Machine-learning estimates, not calculations

compound & symmetry & case & method & binding energy of the +3 complex [eV] \\
\hline
monoclinic HfO2 & P21/c & V_Hf-Fe_i pair & ML-HSE06 & 2.56 \\